Calculated results with some random noise added

When the Mg_Si substitutional defect directly beside Ge occupying one Si site in 4H-SiC is calculated with approximate HSE06, the binding energy (attraction positive) for Ge_Si(0) + Mg_Si(-1) → Ge_Si–Mg_Si(-1) is 0.48 eV.
We ran approximate HSE06 on a Ba atom occupying a Hf site paired with Ta in place of one Hf atom in monoclinic HfO2 (remark: the host may rearrange around Ba_Hf–Ta_Hf(+1)) and found that its position of the +1/-1 level above the VBM is 2.22 eV.
When the first-neighbour pair formed by an empty N lattice site and a single Sc atom replacing Al in wurtzite AlN is calculated with approximate HSE06, the binding energy (positive if they attract) (Sc_Al(0) + v_N(0) → Sc_Al–v_N(0)) is 0.95 eV.